Machine-learning estimates, not calculations

ferroelectric orthorhombic hafnium dioxide, interstitial vanadium complexed with an O-site vacancy by ML-predicted DFT-HSE06 => complex binding energy (positive means attraction) for n-type limit, EF = Ec 0.69 eV